Estimates for ideal, clean interfaces

estimated r2SCAN+rVV10 run on tetragonal Hf₃Ge₂(100) deposited on W(100) [Pm-3n] finished: separation work = 4.91 J/m²
estimated r2SCAN+rVV10 run on cubic MgAu(110) deposited on cubic TmAu(110) finished: separation work = 2 J/m²
estimated r2SCAN+rVV10 run on Fm-3m Rh(111) on P63mc BeO(0001)B (remark: this method failed a lab check: work of separation) finished: separation work = 1.4 J/m²
estimated r2SCAN+rVV10 run on trigonal Ta₂N(10-10) deposited on orthorhombic SiSe₂(110) (remark: this method failed a lab check: work of separation) finished: separation work = 1.33 J/m²